Surrogate-model predictions

1. wurtzite AlN, niobium on the aluminum site next to yttrium replacing an aluminum atom: estimated HSE06 neutral complex dissociation energy 0.29 eV
2. beta-Ga2O3 (space group C2/m), interstitial F next to interstitial Li: estimated HSE06 Fermi-level-dependent binding energy at the conduction band's bottom 0.9 eV
3. fluorite CaF2, Sb substituting for Ca beside As in place of one Ca atom: ML-estimated HSE06 E_B (neutral) 1.96 eV
4. m-ZrO2, As on O's site next to Te on O's site: ML-estimated HSE06 complex binding energy, As_O(+3) + Te_O(0) → As_O–Te_O(+3) 1.73 eV
5. bulk 2H-WS2, single Ge atom replacing W in the first coordination shell of one Y atom in place of a host W atom: ML-HSE06 binding energy (positive if they attract) (between neutral defects) 0.57 eV
6. crystalline InGaZnO4, with Ga and Zn ordered in rows, substitutional Na on the Ga site as a nearest neighbour of Zn occupying one Ga site: ML-predicted HSE06 binding energy, neutral complex from neutral partners 0.48 eV
7. zircon-type HfSiO4, Nb replacing a Si atom next to Y substituting for Hf: ML-predicted HSE06 binding energy associated with Nb_Si(0) + Y_Hf(-1) → Nb_Si–Y_Hf(-1) 0.15 eV
8. monoclinic HfO2 (space group P21/c), substitutional Sr on the Hf site and the Re_Hf substitutional defect side by side: ML-estimated HSE06 association energy for Re_Hf(+2) + Sr_Hf(-2) → Re_Hf–Sr_Hf(0) 1.18 eV
9. 2H-MoS2 (space group P63/mmc), Al_Mo substitution next to strontium at a molybdenum site: surrogate HSE06 charge-neutral pair binding energy 1.35 eV
10. germanium, Cl_Ge-N_Ge complex: ML-predicted HSE06 binding energy associated with Cl_Ge(+1) + N_Ge(0) → Cl_Ge–N_Ge(+1) 2.62 eV
11. beta-Si3N4 (space group P63/m), Hf_Si-Fe_i pair: ML-predicted HSE06 binding energy (Fermi level at the valence band's top) 0.38 eV
12. zinc-blende AlAs, one P atom in place of a host As atom next to the F-on-As substitution: ML-predicted HSE06 binding energy (positive if they attract) (between neutral defects) 0.35 eV
13. α-Al2O3, N occupying one O site with Cu occupying one Al site as its nearest neighbour: surrogate HSE06 binding energy of the pair in charge state -1 0.77 eV
14. hexagonal La2O3, Cu at an interstitial site as a nearest neighbour of the Li_i defect: surrogate HSE06 binding energy (positive if they attract) (Fermi level at mid-gap) 0.09 eV
15. rock-salt MgO, Ge_Mg-P_O complex: ML-predicted HSE06 pair binding energy at total charge +2 1.19 eV
16. diamond cubic Si, Al_Si-Be_i complex: ML-HSE06 complex binding energy with E_F at the valence band's top 1.27 eV
17. rutile SnO2, substitutional yttrium on the tin sublattice beside substitutional nitrogen on the oxygen sublattice: ML-estimated HSE06 E_B (neutral) 0.48 eV
18. zinc-blende GaAs, substitutional F on the As sublattice beside As in place of one Ga atom: ML-predicted HSE06 E_B (neutral) 2.06 eV
19. GaSb-I, Al_Ga-La_Ga pair: ML-estimated HSE06 pair binding energy for a Fermi level at the conduction band's bottom 0.05 eV
20. cubic In2O3, nearest-neighbour pair of substitutional Sn on the In site and a single Cl interstitial: ML-predicted HSE06 binding energy for E_F pinned at mid-gap -0.45 eV
21. 4H-SiC (space group P63mc), Si in place of one C atom next to interstitial Li: surrogate HSE06 binding energy (positive if they attract) (Fermi level at the conduction band's bottom) 0.52 eV
22. Si2N2O (space group Cmc21), extra, interstitial hydrogen atom beside carbon in place of one oxygen atom: ML-estimated HSE06 binding energy evaluated at the conduction band's bottom -0.94 eV
23. cubic Y2O3 (space group Ia-3), 1NN complex of La on the Y sublattice with As occupying one Y site: ML-predicted HSE06 complex binding energy for total charge +2 0.31 eV
24. SiGe, ordered as zinc blende (the real alloy is random), V_Si vacancy beside Se in place of one Ge atom: ML-HSE06 complex binding energy for total charge 0 2.51 eV
25. 2H-WSe2 (space group P63/mmc), C_W substitutional defect in the first coordination shell of Al on the W sublattice: ML-estimated HSE06 complex binding energy for total charge -2 0.58 eV
26. C (space group Fd-3m), H_i-Na_i pair: estimated HSE06 binding energy for all-neutral constituents 3.52 eV
27. wurtzite GaN, oxygen in place of one nitrogen atom beside bromine at a nitrogen site: ML-estimated HSE06 binding energy associated with Br_N(+2) + O_N(+1) → Br_N–O_N(+3) -0.77 eV
28. HfZrO4 (space group Pc), Cd on Hf's site next to Si on Hf's site, an ordered alloy: ML-HSE06 charge-neutral pair binding energy 1.05 eV
29. zinc-blende GaP, Mn_Ga-H_i pair: ML-estimated HSE06 energy lowering upon pairing, Mn_Ga(0) + H_i(+1) → Mn_Ga–H_i(+1) 0.59 eV
30. quartz (SiO2) (space group P3221), Nb_Si-N_i complex: surrogate HSE06 binding energy (positive if they attract) (between neutral defects) 3.33 eV
31. cubic CdTe, complex of a cadmium interstitial and an extra, interstitial cobalt atom: ML-estimated HSE06 reaction energy gain for Cd_i(0) + Co_i(+1) → Cd_i–Co_i(+1) 0.37 eV
32. ceria (CeO2), one Cr atom in an interstitial position adjacent to the Si-on-Ce substitution: surrogate HSE06 energy gain upon Si_Ce(0) + Cr_i(+4) → Si_Ce–Cr_i(+4) 1.4 eV